These calculated values have been blurred a little, so none is exact

A complex of a single H interstitial and the Hf monovacancy at nearest-neighbour separation in monoclinic HfO2 (P21/c) was studied in approximate HSE06 (remark: v_Hf(-4) may not be converged), where its defect-pair binding energy for v_Hf(-4) + H_i(+1) → v_Hf–H_i(-3) equals 2.8 eV.